At the ML-DFT-r2SCAN level, Zn$_{2}$InSbN$_{4}$ (I$\bar{4}$) shows a modulus of rigidity of 68 GPa.
According to ML-DFT-r2SCAN, Be$_{2}$OS (Pmmn) has a modulus of rigidity of 79 GPa.
According to ML-DFT-r2SCAN, Ce$_{2}$Dy$_{3}$CoB$_{12}$ (Pmm2) has a modulus of rigidity of 159 GPa.
At the ML-r2SCAN+rVV10 level, K$_{4}$BiBSe$_{4}$S$_{14}$ (P2) shows a modulus of rigidity of 8.0 GPa.
At the ML-DFT-r2SCAN level, Zn$_{2}$P$_{2}$O$_{7}$ (dizinc pyrophosphate) (Fd$\bar{3}$m) shows a modulus of rigidity of 107 GPa.
According to ML-r2SCAN+rVV10, Sr$_{15}$Y$_{2}$Ge$_{3}$Cl$_{15}$ (Fmmm) has a modulus of rigidity of 20.2 GPa.
At the ML-DFT-r2SCAN level, YCuSi$_{2}$Ni (P$\bar{3}$m1) shows a modulus of rigidity of 74 GPa.
At the ML-DFT-r2SCAN level, BeMn$_{3}$S$_{4}$ (P$\bar{4}$3m) shows a modulus of rigidity of 25.8 GPa.
According to ML-DFT-r2SCAN, V$_{5}$Mn$_{6}$Ga (Immm) has a modulus of rigidity of 77 GPa.
At the ML-DFT-r2SCAN level, Os$_{3}$Pd (P6$_{3}$/mmc) shows a modulus of rigidity of 167 GPa.
At the ML-r2SCAN+U level, Cu2AgF8 (Pbcn) shows a modulus of rigidity of 23.4 GPa.
At the ML-DFT-r2SCAN level, Ta$_{5}$Mn$_{10}$Al$_{6}$Ga$_{9}$ (P3m1) shows a modulus of rigidity of 80 GPa.
At the ML-DFT-r2SCAN level, Ir$_{3}$NiBe$_{3}$ (Cmcm) shows a modulus of rigidity of 120 GPa.
At the ML-DFT-r2SCAN level, CaInTe$_{8}$Pd$_{11}$ (Pm) shows a modulus of rigidity of 23.1 GPa.
At the ML-DFT-r2SCAN level, GaFe$_{7}$Ag$_{2}$Ir$_{8}$Rh$_{14}$ (Cmmm) shows a modulus of rigidity of 115 GPa.
At the ML-DFT-r2SCAN level, MgAg$_{2}$ (Pm) shows a modulus of rigidity of 26.0 GPa.
At the ML-r2SCAN+rVV10 level, Sn$_{6}$CdS$_{7}$ (R$\bar{3}$) shows a modulus of rigidity of 24.7 GPa.
According to ML-r2SCAN+U, CoMnV4Te12 (P321) has a modulus of rigidity of 14.7 GPa.
According to ML-DFT-r2SCAN, V$_{3}$SnC$_{2}$ (Pmmn) has a modulus of rigidity of 93 GPa.
According to ML-DFT-r2SCAN, Be$_{15}$TaGe$_{16}$As$_{32}$ (I$\bar{4}$) has a modulus of rigidity of 51 GPa.
At the ML-DFT-PBEsol level, Co$_{4}$Sn$_{25}$Pt$_{6}$ (Pmmn) shows a modulus of rigidity of 39.9 GPa.
At the ML-r2SCAN+U level, K$_{3}$CuO$_{2}$ (Pnnm) shows a modulus of rigidity of 13.3 GPa.
At the ML-DFT-PBEsol level, CaAl$_{3}$Bi$_{4}$Pd$_{10}$Pt (I$\bar{4}$m2) shows a modulus of rigidity of 31.9 GPa.
According to ML-DFT-r2SCAN, Al$_{6}$In$_{2}$GaAu$_{24}$ (Pm) has a modulus of rigidity of 25.4 GPa.